Machine-learning estimates, not calculations

| formula | system | method | result |
|---|---|---|---|
| baddeleyite-type HfO2 | complex formed by C at the O position and K at the Hf position | surrogate HSE06 | pair binding energy (C(O)[+3] + K(Hf)[-3] ⇌ (C(O)-K(Hf))[0], > 0 is attractive) 3.53 eV |
| 4H-SiC | complex formed by Mg at the Si position and Te at the C position | surrogate HSE06 | pair binding energy (Mg(Si)[0] + Te(C)[+2] ⇌ (Mg(Si)-Te(C))[+2], > 0 is attractive) 1.62 eV |